rhombohedral NaBa2GaSe4 (R3m, rhombohedral)
functional: ML-r²SCAN
direction-averaged coefficient of linear thermal expansion (CLTE) at 300 K: 20 ppm/K

tetragonal MnNiCo2Rh2Ga2 (P-4m2, tetragonal)
functional: ML-r²SCAN
compression modulus: 197 GPa

In(101) on LaScO3(010)
functional: ML-r2SCAN+rVV10 with HSE06 band edges
electron Schottky barrier: 2.5 eV

Sb(0001) on MgCO3(10−14)
functional: ML-r2SCAN+rVV10 with HSE06 band edges
electron Schottky barrier: 3.0 eV

orthorhombic GaOF (Pmc21, orthorhombic)
functional: ML-r2SCAN+U
electron band mass: 0.4 m₀

orthorhombic Ni3GaSi5 (Imm2, orthorhombic)
functional: ML-r²SCAN
rigidity modulus: 68 GPa

crystalline W3Mo on amorphous HfSiO4 with 4.5 O/nm² between them
functional: ML-r²SCAN
remark: a learned potential made the glass; this method failed a lab check
effective work function (EWF): 4.5 eV

orthorhombic Ti2O3F (Pnnm, orthorhombic)
functional: ML-r2SCAN+U
electron band mass: 1.5 m₀

monoclinic Ra2Ni2ClF7(001) surface (P21/m, monoclinic), from the bulk band edges
functional: ML-HSE06
E_vac − E_VBM: 7.3 eV

Co(0001) on SrF2(110)
functional: ML-r2SCAN+rVV10 with HSE06 band edges
electron Schottky barrier: 3.8 eV

rhombohedral Ca3(AsO4)2 (R-3m, rhombohedral), V_{Ca}, in the growth that favours it most
functional: ML-r2SCAN with HSE06 band edges
remark: further charges may be stable
defect formation energy E^f for a mid-gap Fermi level: -0.1 eV

Sr3La4C14 (Immm), (001) surface
functional: ML-r²SCAN
work function: 2.4 eV

monoclinic Cs3Li3Eu4O9(112) surface (Cm, monoclinic)
functional: ML-r²SCAN
γ_surf: 0.6 J/m^2

Ba2In2Te3 (R-3m)
functional: ML-r²SCAN
compression modulus: 25 GPa

orthorhombic ZrCoNi2P(120) surface (Pmn21, orthorhombic)
functional: ML-r2SCAN+rVV10
γ_surf: 2.4 J/m^2

monoclinic AgZn6Al2(010) surface (C2/m, monoclinic)
functional: ML-r²SCAN
γ_surf: 0.8 J/m^2